Task: estimate the ML-HSE06+SOC result for an In0.875Ga0.125As/In0.3125Al0.6875As0.5Sb0.5 heterostructure on AlSb(001) (remark: this method failed a lab check).
Answer: band offset CBM(In0.3125Al0.6875As0.5Sb0.5) − CBM(In0.875Ga0.125As) 1.09 eV